Rough figures, taken from calculations and perturbed at random

approximate HSE06 gives the Sr_Hf-Mg_Hf complex in polar orthorhombic hafnium oxide (space group Pca21) (remark: the host may rearrange around Mg_Hf–Sr_Hf(-2)) a (2−/4−) defect level above the top of the valence band of 2.2 eV.